1. Sn(100) on GeO2(110) (rutile structure): ML-r²SCAN+rVV10 with HSE06 band edges electron barrier height 0.53 eV
2. CuPd(110) on BiOCl(001) (matlockite structure): ML-r²SCAN+rVV10 with HSE06 band edges electron barrier height 0.02 eV
3. La(111)/BaO-terminated BaTiO3(001) interface: ML-r²SCAN+rVV10 with HSE06 band edges electron barrier height 0.06 eV
4. Cr(110) on LiCl(001) (rock salt structure): ML-r²SCAN+rVV10 with HSE06 band edges electron barrier height 2.98 eV
5. CuPd(110)/Mg2SiO4(100) interface: ML-r²SCAN+rVV10 with HSE06 band edges electron barrier height 3.84 eV
6. Bi(0001)/NaTaO3(010) interface: ML-r²SCAN+rVV10 with HSE06 band edges electron barrier height 1.12 eV
7. CuPd(110) on HfO2(110) (polar orthorhombic hafnia structure): ML-r²SCAN+rVV10 with HSE06 band edges electron barrier height 3.21 eV
8. Bi(0001) on Hf-ended SrHfO3(101) (orthorhombic perovskite structure): ML-r²SCAN+rVV10 with HSE06 band edges electron barrier height 3.20 eV